Predictions of a model fitted to DFT for possibly hypothetical materials (not simulated directly)

S3AlC [Pm-3m], (2 2 1) surface by ML-DFT-r2SCAN → ΔE_F* (r2SCAN) -0.5 eV
Zr2Al2Co2Ga5 [P2/m], (100) surface by ML-RPBE → DFT (RPBE) adsorption energy for N* -0.9 eV
NiGa8 [I4/mmm], (3 0 1) surface by ML-DFT-r2SCAN → ΔE_O* (r2SCAN) 0.1 eV
TlHg2Os3O9 [Pmmn], (112) surface by an ML model of the study of adsorption in HSE06 (starting from r2SCAN's structures) → Cl adsorption energy (HSE06) -0.8 eV
Ti2B2C [Cmcm], (1 5 1) surface by an ML model of the study of adsorption in HSE06 (starting from r2SCAN's structures) → F adsorption energy (HSE06) -1.9 eV
Si2N [I41/amd], (1 1 2) surface by ML-RPBE → E_ads of CO (RPBE) -0.8 eV
TiLi6Ni6 [P6/mmm], (0001) surface by ML-RPBE → DFT (RPBE) adsorption energy for H* -0.6 eV
Sr2LaTaO6 [Pc], (010) surface by an ML model of the study of adsorption in HSE06 (starting from r2SCAN+rVV10's structures) → O adsorption energy (HSE06) 1.8 eV
Pd3S2 [Cmcm], (1 1 0) surface by ML-RPBE → DFT (RPBE) adsorption energy for H* -0.1 eV
Y3AsTe2 [C2/m], (10-7) surface by ML-RPBE → E_ads of CO (RPBE) -0.7 eV
KHfTa2N4 [P-3m1], (01-11) surface by ML-DFT-r2SCAN → ΔE_S* (r2SCAN) -2.5 eV
NbMoSi2Sb2 [P4mm], (0 0 1) surface by ML-RPBE → DFT (RPBE) adsorption energy for O* 0.8 eV
Hf3NbAl2 [P-3m1], (0001) surface by ML-DFT-r2SCAN → ΔE_N* (r2SCAN) -2.9 eV
YPd8Cu4 [I4/mmm], (100) surface by ML-DFT-r2SCAN → ΔE_O* (r2SCAN) 0.1 eV
BaSr2CaPd [P4/mmm], (1 0 2) surface by ML-RPBE → DFT (RPBE) adsorption energy for H* -0.5 eV
Zr5B2N6 [C2/m], (3 1 1) surface by an ML model of the study of adsorption in HSE06 (starting from r2SCAN's structures) → OH adsorption energy (HSE06) -1.6 eV
TiSb2 [P4/nmm], (001) surface by ML-RPBE → E_ads of CO (RPBE) -0.4 eV
YIrGe [Pnma], (1 0 0) surface by ML-RPBE → DFT (RPBE) adsorption energy for H* -0.6 eV
In4Zn2N [Fd-3m], (110) surface by ML-RPBE → DFT (RPBE) adsorption energy for N* 1.1 eV
RaIrO3 [C2/m], (1 0 0) surface by ML-DFT-r2SCAN → ΔE_S* (r2SCAN) -1.0 eV
Cr2Rh5Ge [Pbam], (0 4 1) surface by ML-RPBE → E_ads of COOH (RPBE) -1.0 eV
Y5Pt2Sb [I4/mcm], (0 0 1) surface by an ML model of the study of adsorption in HSE06+D4 (starting from r2SCAN's structures) → energy change on hydrogen adsorption using the HSE06 hybrid functional with Grimme's D4 dispersion -1.0 eV
Hf4GeC3 [P63/mmc], (10-11) surface by ML-DFT-r2SCAN → ΔE_Cl* (r2SCAN) -2.8 eV
Al3BO6 [P-1], (0 0 1) surface by an ML model of the study of adsorption in HSE06+D4 (starting from r2SCAN's structures) → energy of adsorption of OH from the D4-corrected HSE06 hybrid functional 2.0 eV